formula & space group & case & theory & remark & result \\
\hline
In3Pd12Sc & P4/mmm & - & ML-r2SCAN & - & shear modulus 45.7 GPa \\
BaSi2As2 & P4_2mc & at 300 K & ML-r2SCAN+rVV10 & - & isotopically pure lattice thermal conductivity 2.85 W/(m K) \\
SmTlS2 & R-3m & - & ML-r2SCAN+rVV10, without spin-orbit coupling, over all directions & - & mean electron effective mass 0.94 m_e \\
monolayer HfS2 on IrTe2 & - & - & ML-r2SCAN+rVV10 with HSE06 band edges & this method failed a lab check & electron barrier 0.31 eV \\
a-S0.48Ge0.23As0.16Se0.08Sb0.05 & - & - & ML-r2SCAN+D3 & a learned potential made the glass & formation energy -0.17 eV/atom \\
SnPF7 & P1 & - & ML-r2SCAN+rVV10 & - & hole mass 3.8 m_e \\
Ti2ZrPb3O9 & Cm & germanium replacing zirconium (Ge_Zr) & ML-r2SCAN with HSE06 band edges & further charges may be stable & transition level above valence band (0/-1) 3.25 eV \\
hexagonal WSe2(0001) with a hexagonal Zr(0001) overlayer & - & - & ML-r2SCAN+rVV10 & this method failed a lab check & work of separation 1.45 J/m² \\